Properties predicted by machine learning (not simulated directly):

In8AsP7 (P3m1, no. 156) by ML-HSE06 → estimated E_gap 1.32 eV
RbInSe (C2/m, no. 12) by ML-DD-r2SCANH with spin-orbit coupling → estimated E_gap 1.47 eV
RaTh2SrO6 (Pmc21) by ML-HSE06 → estimated E_gap 5.16 eV
KBi3O5 (P212121, no. 19) by ML-HSE06 → estimated E_gap 3.49 eV
KBaBiO4 (C2, no. 5) by ML-HSE06 → estimated E_gap 2.82 eV
Li7Cd5AlGe3O16 (P1, no. 1) by ML-DD-r2SCANH with spin-orbit coupling → estimated E_gap 5.08 eV
Mg3Ge3TeH14S2 (I212121, no. 24) by ML-HSE06 → estimated E_gap 4.14 eV
Ag2GaTeO4F3 (Imma, no. 74) by ML-HSE06 → estimated E_gap 1.58 eV
Ti2ZnRuRhO8 (R3, no. 146) by ML-HSE06 → estimated E_gap 1.84 eV
Ca2SnTe2I2 (R-3m) by ML-G0W0 with spin-orbit coupling → estimated E_gap 2.12 eV
BaGdAuSe3 (Cmcm, no. 63) by ML-HSE06 → estimated E_gap 2.02 eV
Ba2Na25Ca3H35 (P-1) by ML-HSE06 → estimated E_gap 4.15 eV
MgTlAg2SnBr7 (R3m, no. 160) by ML-HSE06 → estimated E_gap 3.01 eV
C13H13BrO3S (P-1) by ML-HSE06 → estimated E_gap 4.32 eV
K2Li3Mg2Al3As6 (P-4m2) by ML-HSE06 → estimated E_gap 1.81 eV
CsGaGe2TeSe (Pnma, no. 62) by an ML model of an optimally tuned hybrid with spin-orbit coupling → estimated E_gap 1.40 eV
Rb2TcIBr5 (I4mm, no. 107) by ML-HSE06 → estimated E_gap 2.29 eV
CsLaGeMo2O10 (P-3m1, no. 164) by ML-HSE06 → estimated E_gap 5.07 eV
CaSnO2 (P21/c) by ML-HSE06 → estimated E_gap 2.40 eV
Rb3TiSn2Po6 (I-42m, no. 121) by ML-DD-r2SCANH with spin-orbit coupling → estimated E_gap 0.75 eV
Ti3Nb6CrS13 (P-43m) by ML-HSE06 → estimated E_gap 0.19 eV
Rb20As4PoS15F8 (Cm) by ML-HSEsol → estimated E_gap 2.44 eV
Rb3Nd6Ag3Te4S8 (R3, no. 146) by an ML model of an optimally tuned hybrid (remark: 4f levels left out) → estimated E_gap 2.41 eV
Rb3Ga5As14 (P23, no. 195) by ML-HSE06 → estimated E_gap 1.40 eV
Ac3AsP2Se4S8 (P-1, no. 2) by ML-HSE06 → estimated E_gap 2.72 eV
Tl2BaSiTe4 (P-421c) by ML-G0W0 with spin-orbit coupling → estimated E_gap 1.38 eV
HgCd2Te3 (I-4m2, no. 119) by ML-GW (G₀W₀@HSE06) → estimated E_gap 1.17 eV
CsLi2PS4 (I-42m, no. 121) by ML-HSE06 → estimated E_gap 3.67 eV
ThGeS (I4/mmm, no. 139) by ML-HSE06 → estimated E_gap 0.00 eV
CsGaSO3Cl3F (P1, no. 1) by ML-HSE06 → estimated E_gap 6.24 eV
La5Y3Te8 (R-3m, no. 166) by ML-HSE06 → estimated E_gap 0.00 eV
Al3GaN4 (P63mc, no. 186) by ML-HSE06 → estimated E_gap 4.97 eV